compound; space group; method; resistivity at 300 K [μΩ cm]
NiIrSb6; C2/m; ML-r²SCAN; 72
NaCuGa2Al4; P-6m2, #187; ML-PBEsol; 12.8